ML-r2SCAN gives the (100) surface of Sr13Ni2 (P-1) a surface energy σ of 0.37 J m⁻².

ML-r2SCAN gives the (101) BGa₃O₆ surface (Pnma) a surface energy σ of 1.29 J m⁻².

ML-r2SCAN+rVV10 gives the (10-2) surface of Ba6Al11Ga2Ge3As10P3 (P-1) a surface energy σ of 0.82 J m⁻².

ML-r2SCAN predicts that the (001) ordered Al₅.₅Ga₅.₅Zn₇Pd₂ surface (P4/mmm) has a surface energy σ of 0.77 J m⁻².

ML-PBEsol gives the (010) surface of Y8O11 (Cc) a surface energy σ of 1.24 J m⁻².

ML-r2SCAN+D4 gives the (101̄3) Ag₂BiS₄Sb surface (P3m1) a surface energy σ of 0.40 J m⁻².

ML-r2SCAN predicts that the (210) Sc₃W surface (Pnma) has a surface energy σ of 1.45 J m⁻².

ML-r2SCAN predicts that the (011̄) ErMgO₆SrTa surface (P1̄) has a surface energy σ of 1.41 J m⁻².

ML-r2SCAN+rVV10 predicts that the (112̄3) AsMgSbSn surface (R3m) has a surface energy σ of 0.65 J m⁻².

ML-r2SCAN+rVV10 predicts that the (112̄4) BeMgSi surface (P6₃/mmc) has a surface energy σ of 1.11 J m⁻².

ML-r2SCAN gives the (102) B₂MgP₄Sn surface (I4̄2m) a surface energy σ of 0.86 J m⁻².

ML-r2SCAN gives the (001) Al₁₄Cr₃Fe₄Pt₄Si₅ surface (C2/m) a surface energy σ of 1.65 J m⁻².

ML-r2SCAN gives the (101̄4) MgN₃₀Pm₃₀S surface (R3̄) a surface energy σ of 0.97 J m⁻².

ML-PBEsol predicts that the (114) Al₄MgNb₂ surface (I4/mmm) has a surface energy σ of 1.85 J m⁻².

ML-r2SCAN+U gives the (10-13) surface of BiCr(PO4)2 (P-3m1) a surface energy σ of 0.79 J m⁻².

ML-r2SCAN gives the (101) O₁₆Si₃Ti₃Zn₄ surface (P1) a surface energy σ of 1.02 J m⁻².